# Output of a DFT surrogate for known or invented materials

Calculations on Mg2Sn5 in Pmmn with ML-r²SCAN yield an elastic stiffness constant C12 of 35 GPa. Calculations on Ba2CaWO6 in P2_1/c with ML-r²SCAN yield an elastic stiffness constant C12 of 88 GPa. With ML-r2SCAN+U, we obtain for Ba2CoWO6 in I4/mmm an elastic stiffness constant C12 of 94 GPa. Calculations on Sr3I4Au4 in Immm with ML-r²SCAN yield an elastic stiffness constant C12 of 25 GPa. Calculations on BaCuAu2As2 in P-3m1 with ML-r2SCAN+rVV10 yield an elastic stiffness constant C12 of 80 GPa. Calculations on La3NiGaS7 in P6_3 with ML-r²SCAN yield an elastic stiffness constant C12 of 36 GPa. Calculations on Sr6SnP4 in Cmcm with ML-r2SCAN+rVV10 yield an elastic stiffness constant C12 of 26 GPa. Calculations on Mn2HfGa in P-6m2 with ML-r²SCAN yield an elastic stiffness constant C12 of 51 GPa. With ML-r2SCAN+rVV10 and r2SCAN, we obtain for Sr3Mg3Te2O12 in Ia-3d an elastic stiffness constant C12 of 74 GPa. Calculations on Mg5VPd6 in Cmmm with ML-r²SCAN yield an elastic stiffness constant C12 of 51 GPa. Calculations on Ti5Ga3CuAg6Ir7 in P1 with ML-r²SCAN yield an elastic stiffness constant C12 of 137 GPa. Calculations on Ba2Th6Sn9Pt4Au2 in R-3m with ML-r²SCAN yield an elastic stiffness constant C12 of 58 GPa. With ML-r²SCAN, we obtain for Y8Ga2FeAg4Pd2Pt4 in Cmmm an elastic stiffness constant C12 of 75 GPa. Calculations on Ti10Si6C in P-31m with ML-r²SCAN yield an elastic stiffness constant C12 of 95 GPa. Calculations on TmPd15In4 in C222_1 with ML-r²SCAN yield an elastic stiffness constant C12 of 137 GPa. Calculations on Sc3Ag2Te in Immm with ML-r2SCAN+rVV10 yield an elastic stiffness constant C12 of 56 GPa. With ML-r2SCAN+rVV10, we obtain for Sr2Sb2Pt2S15 in P4/nbm an elastic stiffness constant C12 of 20 GPa. With ML-r²SCAN, we obtain for LaIn2Al in P4/mmm an elastic stiffness constant C12 of 34 GPa. With ML-r²SCAN, we obtain for Sc4AlN4 in P-31m an elastic stiffness constant C12 of 97 GPa. With ML-r2SCAN+U, we obtain for Sr4NbFe3O12 in R-3m an elastic stiffness constant C12 of 101 GPa. With ML-r2SCAN+U, we obtain for AlTiV2O6 in R3 an elastic stiffness constant C12 of 174 GPa. With ML-r²SCAN, we obtain for NaGa4AgCl14 in C2/c an elastic stiffness constant C12 of 7 GPa. Calculations on C12H12I4CuN2 in P-1 with ML-r2SCAN+rVV10 yield an elastic stiffness constant C12 of 9 GPa. Calculations on YbYO4 in P-3m1 with ML-r²SCAN yield an elastic stiffness constant C12 of 144 GPa.